Task: estimate the ML-r2SCAN+U shifted to the HSE06 gap result for K2GaO4 (Pnma).
Answer: direct optical absorption coefficient α at λ = 589 nm 0.0 per μm

Q: What does ML-HSE06, of the electrons alone, at long wavelengths give for Ga2Ge2O7 (C2/c)?
A: The birefringence Δn is 0.028.

Task: estimate the ML-r2SCAN result for Mg3Ti3Cr3Mo3C4 (P3m1).
Answer: shear wave velocity 3.94 km s⁻¹

Task: estimate the ML-r2SCAN result for La3In3Al2 (Cmcm).
Answer: interband imaginary permittivity ε″ at 1.25 eV 26.5